* CuPt<sub>3</sub>Sr<sub>2</sub>Si<sub>2</sub> (P3m1, #156): ML-DFT (r2SCAN) imaginary part of the interband dielectric function at 1.5 eV 8.3